Machine-learning estimates, not calculations

| Formula | Theory | Remark | Work of separation W_sep [J/m2] |
|---|---|---|---|
| Ta(110) on top of ζ-Fe2N-structured W2C(111) | ML-estimated r2SCAN+rVV10 | this method has passed no lab check, and failed one on pairs that react | 4.57 |
| Cu2SnTe3(101)/CaCd2As2(0001) | ML-estimated r2SCAN+rVV10 | this method failed a lab check: work of separation | 0.72 |
| TiN(001) on top of V-ended aluminium diboride-structured VB2(0001) | ML-estimated r2SCAN+rVV10 | this method has passed no lab check, and failed one on pairs that react | 3.18 |
| Cu3Au(100)/LaGa2(0001) | ML-estimated r2SCAN+rVV10 | - | 2.85 |
| NiSb2(101)/Ba4As2O(110) | ML-estimated r2SCAN+rVV10 | this method failed a lab check: work of separation | 0.74 |
| Sc(0001) on top of TiO2(110) (rutile type) | ML-estimated r2SCAN+rVV10 | this method failed a lab check: a work of adhesion's change between two substrates | 3.57 |
| Ta(100)/WO3(001) | ML-estimated r2SCAN+rVV10 | this method failed a lab check: work of separation | 2.27 |
| Co2B(101)/Rb2O(110) | ML-estimated r2SCAN+rVV10 | this method failed a lab check: work of separation | 1.23 |
| CuAu3(100)/Pt(111) | ML-estimated r2SCAN+rVV10 | - | 3.57 |
| Pnma CoB(210) on F-43m NiMnSb(110) | ML-estimated r2SCAN+rVV10 | - | 3.03 |
| CuSe2(010)/δ-NbN(100) | ML-estimated r2SCAN+rVV10 | - | 1.38 |
| TiN(100)/Bi2GeTe4(0001) | ML-estimated r2SCAN+rVV10 | this method failed a lab check: work of separation | 0.6 |
| Ti2GaN(0001)/Ac(111) | ML-estimated r2SCAN+rVV10 | - | 2.6 |
| BaMoO3(110)/cubic CdS(110) | ML-estimated r2SCAN+rVV10 | this method failed a lab check: work of separation | 1.33 |
| Th(100)/TiSi2(001) (Fddd) | ML-estimated r2SCAN+rVV10 | - | 2.75 |
| Pd20Te7(11-20)/MgBr2(0001) | ML-estimated r2SCAN+rVV10 | this method failed a lab check: work of separation | 0.31 |
| Nb3B4(001)/HfGe2(010) | ML-estimated r2SCAN+rVV10 | - | 3.75 |
| NbBO4(110)/RbNdS2(10-14) | ML-estimated r2SCAN+rVV10 | - | 0.54 |
| bcc W(100)/MgSe2(110) | ML-estimated r2SCAN+rVV10 | this method failed a lab check: work of separation | 3.06 |
| I41/a BaMoO4(101) on P63mc CuI(10-10) | ML-estimated r2SCAN+rVV10 | - | 0.37 |
| Ta4AlC3(0001)/InP(111)B | ML-estimated r2SCAN+rVV10 | this method failed a lab check: work of separation | 3.48 |
| Fe(111)/hexagonal CdS(10-10) | ML-estimated r2SCAN+rVV10 | this method failed a lab check: work of separation | 1.7 |
| MgB2(10-11)/Ga4GeO8(001) | ML-estimated r2SCAN+rVV10 | this method failed a lab check: work of separation | 2.36 |
| Y2BiO2(001)/PtIn2(111) | ML-estimated r2SCAN+rVV10 | - | 2.23 |
| Ga2AsP(112) [zincblende (110)]/AlP(110) | ML-estimated r2SCAN+rVV10 | - | 2.13 |
| Ag3PO4(100)/BaZrO3(100) | ML-estimated r2SCAN+rVV10 | - | 1.6 |
| P6/mmm HfB2(11-20) on I4/mcm CoSn2(101) | ML-estimated r2SCAN+rVV10 | - | 2.23 |
| Immm Ti3B4(001) on Im-3m Mo(100) | ML-estimated r2SCAN+rVV10 | - | 6.61 |
| WC(10-10)/PdSi(111) | ML-estimated r2SCAN+rVV10 | - | 3.07 |
| Fm-3m TaC(100) on I41/a CaWO4(001) | ML-estimated r2SCAN+rVV10 | this method failed a lab check: work of separation | 1.29 |
| LaRu2(110)/NbB2(10-11) | ML-estimated r2SCAN+rVV10 | - | 3.9 |
| TlSbTe2(10-14)/AlTaO4(010) | ML-estimated r2SCAN+rVV10 | - | 0.64 |